Estimated by a model fitted to DFT

estimated HSE06 predicts that a Ni interstitial beside a Cu interstitial in monoclinic HfO2 (remark: shallow levels aren't counted) has a transition level above valence band (+5/+4) of 0.64 eV.